ML estimates for materials that may not exist (not simulated directly):

F4RbSr (P1), absolute temperature 300 K by ML-r²SCAN -> percentage contribution of four-phonon processes to the scattering of heat-carrying phonons 13.4
Fe3O6W (R-3), absolute temperature 300 K by ML-r2SCAN+U -> percentage contribution of four-phonon processes to the scattering of heat-carrying phonons 7.7
Rb4NpNi3SnSe8 (P2/m), at 300 K by ML-r2SCAN+rVV10 -> percentage contribution of four-phonon processes to the scattering of heat-carrying phonons 11.1
S4SrY2 (Cccm), absolute temperature 300 K by ML-r²SCAN -> percentage contribution of four-phonon processes to the scattering of heat-carrying phonons 10.4
AgS2Tm (Pnma), absolute temperature 300 K by ML-r²SCAN -> percentage contribution of four-phonon processes to the scattering of heat-carrying phonons 22.6
Ca3Nb2NiO9 (P-3m1), absolute temperature 300 K by ML-r2SCAN+U -> percentage contribution of four-phonon processes to the scattering of heat-carrying phonons 16.5
FeN7Sr3Ti3 (P3), absolute temperature 300 K by ML-r²SCAN -> percentage contribution of four-phonon processes to the scattering of heat-carrying phonons 8.2
Cs2Ni3Se4 (R-3c), absolute temperature 300 K by ML-r2SCAN+rVV10 -> percentage contribution of four-phonon processes to the scattering of heat-carrying phonons 9.9
Al2As4Sr3 (Pnnm), absolute temperature 300 K by ML-r2SCAN+rVV10 -> percentage contribution of four-phonon processes to the scattering of heat-carrying phonons 6.2
CaLuRbTe3 (P21/m), absolute temperature 300 K by ML-r2SCAN+rVV10 -> percentage contribution of four-phonon processes to the scattering of heat-carrying phonons 8.5
Mo3O16SnSr2Y3 (P-1), absolute temperature 300 K by ML-r²SCAN -> percentage contribution of four-phonon processes to the scattering of heat-carrying phonons 6.6
Br3OV (Aem2), absolute temperature 300 K by ML-r2SCAN+rVV10 -> percentage contribution of four-phonon processes to the scattering of heat-carrying phonons 26.9
bromapatite (BrCa5O12P3), absolute temperature 300 K by ML-r²SCAN -> percentage contribution of four-phonon processes to the scattering of heat-carrying phonons 21.3
Ge3S6Se4Tl4 (P63/m), absolute temperature 300 K by ML-r2SCAN+rVV10 -> percentage contribution of four-phonon processes to the scattering of heat-carrying phonons 23.5
MgO4Se (Cmcm), absolute temperature 300 K by ML-r²SCAN -> percentage contribution of four-phonon processes to the scattering of heat-carrying phonons 6.4
OSSeSi2Te (P21/c), absolute temperature 300 K by ML-r²SCAN -> percentage contribution of four-phonon processes to the scattering of heat-carrying phonons 22.0